crystal	symmetry	system	theory	remark	result
amorphous La74Si17Hf9 oxide	-	-	ML-r2SCAN with HSE06's shift	a learned potential made the glass; this method failed a lab check	predicted optical band gap (Tauc) 5.36 eV
Mn	P63/mmc	dilute Rh solute	ML-DFT (r2SCAN)	-	ΔH_sol (elemental solute reference) -0.94 eV